Surrogate-model predictions for materials that may not exist (not first-principles results)

Calculations on AgGeO5Sb (space group C2/c) (at 300 K) with ML-r2SCAN yield a phonon frequency at which cumulative κ_lat reaches 90% of the total of 286 1/cm.

With ML-r2SCAN, we obtain for Ba4IrO6 (space group R-3c) (at 300 K) a phonon frequency at which cumulative κ_lat reaches 90% of the total of 146 1/cm.

Calculations on Ag4LiNa3Te4 (space group R32) (at 300 K) with ML-r²SCAN+rVV10 yield a phonon frequency at which cumulative κ_lat reaches 90% of the total of 90 1/cm.

With ML-r2SCAN, we obtain for Ba2YF7 (space group P21/c) (at 300 K) a phonon frequency at which cumulative κ_lat reaches 90% of the total of 131 1/cm.

With ML-r²SCAN+rVV10, we obtain for MgP2Zn2 (space group P-3m1) (at 300 K) a phonon frequency at which cumulative κ_lat reaches 90% of the total of 142 1/cm.

With ML-r²SCAN+rVV10, we obtain for SiBi4Te4S3 (space group P-1) (at 300 K) a phonon frequency at which cumulative κ_lat reaches 90% of the total of 77 1/cm.

With ML-r²SCAN+rVV10, we obtain for Ga5NaS8 (space group Cmc2_1) (at 300 K) a phonon frequency at which cumulative κ_lat reaches 90% of the total of 117 1/cm.

Calculations on BaGa2S6Si (space group P1) (at 300 K) with ML-r2SCAN yield a phonon frequency at which cumulative κ_lat reaches 90% of the total of 140 1/cm.

With ML-r2SCAN, we obtain for BBr2CsO3Zn2 (space group R32) (at 300 K) a phonon frequency at which cumulative κ_lat reaches 90% of the total of 173 1/cm.

With ML-r2SCAN, we obtain for CaF5Tl (space group C2/c) (at 300 K) a phonon frequency at which cumulative κ_lat reaches 90% of the total of 302 1/cm.

Calculations on CrGe2La6Se14 (space group P1) (at 300 K) with ML-r2SCAN yield a phonon frequency at which cumulative κ_lat reaches 90% of the total of 69 1/cm.

With ML-r²SCAN+rVV10, we obtain for Zn3BeTe4 (space group I-42m) (at 300 K) a phonon frequency at which cumulative κ_lat reaches 90% of the total of 75 1/cm.